rhombohedral Li2MoCl6 [R-3] / ML-r²SCAN+U+rVV10 / mean electron mass 3.1 electron masses
orthorhombic Cs4Tl3ScO8 [Pba2] / ML-r2SCAN / mean electron mass 0.49 electron masses
cubic BaO3 [Fd-3m] / ML-HSE06 with spin-orbit coupling where it matters, over all directions / mean electron mass 1.21 electron masses
cubic Sr15Mn4Te3Cl6O27 [I23] / ML-r2SCAN / mean electron mass 1.10 electron masses
orthorhombic TaNb2O7F [Pmmn] / ML-r2SCAN / mean electron mass 0.68 electron masses
Na2VFeF7 [Cm] / ML-r²SCAN+U / mean electron mass 15.4 electron masses
orthorhombic rubidium triiodide [Pnma] / ML-r²SCAN+rVV10 / mean electron mass 3.4 electron masses
monoclinic CsAuS3 [P21/c] / ML-r²SCAN+rVV10 / mean electron mass 0.97 electron masses